{"formula": "amorphous La66Lu28Ti6 oxide", "xc": "ML-r2SCAN+rVV10", "remark": "a learned potential made the glass", "mass density (ρ) [g/cm³]": 6.88}
{"formula": "ZrAgAs", "sg": "P-62m, no. 189", "xc": "ML-r²SCAN", "remark": "without LO-TO splitting", "highest Γ-point phonon frequency [cm⁻¹]": 225}
{"formula": "Nb4CuSi", "sg": "P4/mcc", "case": "(100) surface", "xc": "ML-r²SCAN", "workfunction [eV]": 4.18}
{"formula": "N2O3", "sg": "P-1, no. 2", "case": "N antisite on the O site (N(O)), at the chemical potential limit most favorable to the defect", "xc": "ML-r2SCAN+rVV10 with HSE06 band edges", "remark": "further charges may be stable", "formation energy (EF = Eg/2) [eV]": 2.66}
{"formula": "TiZn2Al3", "sg": "Cmmm", "xc": "ML-r²SCAN", "plasma frequency [eV]": 4.51}
{"formula": "Ba3RaTi3PbS12", "sg": "Cm, no. 8", "xc": "ML-r²SCAN", "ΔHf [eV per atom]": -1.75}
{"formula": "Nb2RuPtSn2", "sg": "P2_1/c, no. 14", "xc": "ML-HSE06", "high-frequency dielectric constant ε∞": 20.6}
{"formula": "NiCr2GeO6", "sg": "R3, no. 146", "xc": "ML-HSE06", "high-frequency dielectric constant ε∞": 4.73}